A fitted model's guesses for materials that may not exist (not first-principles results):

At the ML-r²SCAN level, PbHf6O13 in P-1 shows an electronic part of the relative permittivity (ε_el) of 4.64.
According to an ML model of a dielectric-dependent hybrid + SOC, a KNbO3/BiScO3 heterostructure, strained to NdScO3 (001) (remark: this method failed a lab check) has a valence band offset (KNbO3 relative to BiScO3) of -0.56 eV.
According to ML-r²SCAN+rVV10 with HSE06 band edges, the hexagonal NbSi2(10-10)/cubic La2Hf2O7(110) contact (remark: this method failed a lab check) has a Φ_Bn of 1.77 eV.
At the ML-r²SCAN level, Sn in dilute solid solution in face-centered cubic gold shows a ΔH_sol (elemental solute reference) of 0.10 eV.
At the ML-GGA-PBEsol level, La2Ni in No. 221 shows a heat of formation of -0.13 eV atom⁻¹.
According to ML-HSE06, LiKUTe3 in Cc has a predicted band gap of 1.78 eV.
According to ML-r²SCAN+rVV10 with HSE06 band edges, the cubic KBr(100)/orthorhombic DyCl3(001) heterointerface (remark: 4f levels left out) has a valence band offset (KBr relative to DyCl3) of 1.97 eV.
At the ML-r²SCAN+rVV10 level, glassy B0.53Mg0.47OxNy (N/(N+O) = 0.75) (remark: a learned potential made the glass) shows a material density of 2.52 g/cm^3.